Machine-learning estimates, not calculations

surrogate HSE06 gives a nearest-neighbor pair of a Ta_Hf substitution and a B atom occupying a Hf site in HfO2 (space group Pca21) a binding energy (positive if they attract) (Fermi level at the host's own trapped hole's level) of 0.18 eV.
surrogate HSE06 predicts that an Y substitutional on Ga paired with a vanadium interstitial defect in wurtzite gallium(III) nitride (space group P6₃mc, #186) has a binding energy (Y_Ga[0] + vanadiumᵢ[1+] ⇌ (Y_Ga–vanadiumᵢ)[1+], > 0 is attractive) of 0.33 eV.